Surrogate-model predictions

ML-r²SCAN+rVV10 run on Cmc21 WP2(010) on Fd-3m LaNi2(100) finished: ideal work of separation = 3.21 J/m²
ML-r²SCAN+rVV10 run on hexagonal InGaO₃(0001) covered by tetragonal AlInAs₂(112) [zincblende (110)] finished: ideal work of separation = 1.65 J/m²
ML-r²SCAN+rVV10 run on Fm-3m Cu(110) on I41/amd Sn(101) finished: ideal work of separation = 2.22 J/m²
ML-r²SCAN+rVV10 run on hexagonal TiSe(10-10) covered by tetragonal Ta₄N₅(100) finished: ideal work of separation = 1.82 J/m²
ML-r²SCAN+rVV10 run on P63/mmc Ti2AlN(0001) on P6322 BaAl2O4(0001) (remark: this method failed a lab check: work of separation) finished: ideal work of separation = 2.44 J/m²
ML-r²SCAN+rVV10 run on R-3m B13C2(0001) on P6/mmm BaAg5(0001) finished: ideal work of separation = 2.45 J/m²
ML-r²SCAN+rVV10 run on Os(0001) on MgF2(100) (rutile structure) (remark: this method failed a lab check: a work of adhesion's change between two substrates) finished: ideal work of separation = 0.51 J/m²
ML-r²SCAN+rVV10 run on P4/mmm FePt(100) on Pnma Co2Si(001) finished: ideal work of separation = 5.2 J/m²